Li2PdO2 (001) grown on BaSnO3 (110), fit 3 by ML-r²SCAN+rVV10 with HSE06 band edges → valence-band offset (Li2PdO2 minus BaSnO3) 1.73 eV
GaGeTe (0001) grown on ZnF2 (100), fit 2 by ML-r²SCAN+rVV10 with HSE06 band edges → valence-band offset (GaGeTe minus ZnF2) 5.41 eV
KTaO3 (110) grown on InSb (110) by ML-r²SCAN+rVV10 with HSE06 band edges → valence-band offset (KTaO3 minus InSb) -3.43 eV
CaTiO3 (100) grown on CuGaSe2 (110) by ML-r²SCAN+rVV10 with HSE06 band edges → valence-band offset (CaTiO3 minus CuGaSe2) -3.27 eV
Sr2NI (0001) grown on InP (110) by ML-r²SCAN+rVV10 with HSE06 band edges → valence-band offset (Sr2NI minus InP) -0.76 eV
NaCl (100) grown on TaON (100) by ML-r²SCAN+rVV10 with HSE06 band edges → valence-band offset (NaCl minus TaON) -1.08 eV
Fm-3m NaCl(110) on I-4 BAsO4(100) by ML-r²SCAN+rVV10 with HSE06 band edges → valence-band offset (NaCl minus BAsO4) 3.75 eV
MgCl2 (0001) grown on TiO2 (110) (P42/mnm) by ML-r²SCAN+rVV10 with HSE06 band edges → valence-band offset (MgCl2 minus TiO2) -0.77 eV
SrN2O6 (111) grown on RbLuSe2 (0001) by ML-r²SCAN+rVV10 with HSE06 band edges → valence-band offset (SrN2O6 minus RbLuSe2) -5.12 eV
Rb2PtCl6 (111) grown on Na4OI2 (001) by ML-r²SCAN+rVV10 with HSE06 band edges → valence-band offset (Rb2PtCl6 minus Na4OI2) -1.92 eV
Ca2Nb2O7 (110) grown on In4Te3 (010) by ML-r²SCAN+rVV10 with HSE06 band edges → valence-band offset (Ca2Nb2O7 minus In4Te3) -2.51 eV
CaSO4 (010) grown on SiC2N4 (110), fit 2 by ML-r²SCAN+rVV10 with HSE06 band edges → valence-band offset (CaSO4 minus SiC2N4) -1.28 eV
P6322 BaAl2O4(0001) on F-43m AlAs(110) by ML-r²SCAN+rVV10 with HSE06 band edges → valence-band offset (BaAl2O4 minus AlAs) -2.95 eV
P4/nmm NaMgAs(101) on Fm-3m MgO(100) by ML-r²SCAN+rVV10 with HSE06 band edges → valence-band offset (NaMgAs minus MgO) 3.08 eV
HoN (100) grown on Na3Sb (0001) by ML-r²SCAN+rVV10 with HSE06 band edges (remark: 4f levels left out) → valence-band offset (HoN minus Na3Sb) -0.33 eV
KNdS2 (0001) grown on c-BN (110) by ML-r²SCAN+rVV10 with HSE06 band edges (remark: 4f levels left out) → valence-band offset (KNdS2 minus BN) 3.99 eV
AlGaN2 (100) [wurtzite (11-20)] grown on InSe (0001) (P-6m2) by ML-r²SCAN+rVV10 with HSE06 band edges → valence-band offset (AlGaN2 minus InSe) -0.74 eV
trigonal GeO2 (10-11) grown on monoclinic HfO2 (11-1) by ML-r²SCAN+rVV10 with HSE06 band edges → valence-band offset (GeO2 minus HfO2) -1.13 eV
cubic ZnS (110) grown on RbErS2 (10-11), fit 2 by ML-r²SCAN+rVV10 with HSE06 band edges (remark: 4f levels left out) → valence-band offset (ZnS minus RbErS2) -0.30 eV
CdTe (100) grown on SrZrN2 (10-14) by ML-r²SCAN+rVV10 with HSE06 band edges → valence-band offset (CdTe minus SrZrN2) -0.12 eV
Pcca BiGaO3(001) on P4/nmm WO3(001) by ML-r²SCAN+rVV10 with HSE06 band edges → valence-band offset (BiGaO3 minus WO3) 0.93 eV
R-3c TeO3(01-12) on P63/mmc WSe2(0001), fit 2 by ML-r²SCAN+rVV10 with HSE06 band edges → valence-band offset (TeO3 minus WSe2) -2.90 eV
hexagonal MoS2 (0001) grown on AgI (110) by ML-r²SCAN+rVV10 with HSE06 band edges → valence-band offset (MoS2 minus AgI) 0.30 eV
BaMg2Sb2 (0001) grown on Pr2O2Te (101), fit 2 by ML-r²SCAN+rVV10 with HSE06 band edges (remark: 4f levels left out) → valence-band offset (BaMg2Sb2 minus Pr2O2Te) 0.95 eV
GeS (100) grown on cubic ZrO2 (111), fit 2 by ML-r²SCAN+rVV10 with HSE06 band edges → valence-band offset (GeS minus ZrO2) 3.01 eV
F-43m ZnS(110) on Fm-3m SrO(100) by ML-r²SCAN+rVV10 with HSE06 band edges → valence-band offset (ZnS minus SrO) 0.20 eV
WSe2 (0001) grown on Ca2Ge (011) by ML-r²SCAN+rVV10 with HSE06 band edges → valence-band offset (WSe2 minus Ca2Ge) -1.10 eV
I41/a SrAu2O4(110) on Pm-3m Mg3NF3(100), fit 2 by ML-r²SCAN+rVV10 with HSE06 band edges → valence-band offset (SrAu2O4 minus Mg3NF3) -0.07 eV
P63/mmc K3Sb(10-11) on F-43m AlAs(110) by ML-r²SCAN+rVV10 with HSE06 band edges → valence-band offset (K3Sb minus AlAs) 1.21 eV
P4bm Ba2TiSi2O8(100) on P21/c SrBiO3(10-1) by ML-r²SCAN+rVV10 with HSE06 band edges → valence-band offset (Ba2TiSi2O8 minus SrBiO3) -2.72 eV
Cu2O (111) grown on TiO2 (100) (P42/mnm) by ML-r²SCAN+rVV10 with HSE06 band edges → valence-band offset (Cu2O minus TiO2) 2.08 eV
MgSe (100) grown on ZnTe (110) by ML-r²SCAN+rVV10 with HSE06 band edges → valence-band offset (MgSe minus ZnTe) -0.64 eV